Values estimated by a neural network

crystal, space group, method, C66 [GPa]
Ca5Sm2Mg5AlZn, "P4/mmm, #123", ML-r2SCAN meta-GGA, 30.4
Mg3Rh2P, P4/mmm, ML-r2SCAN meta-GGA, 67.1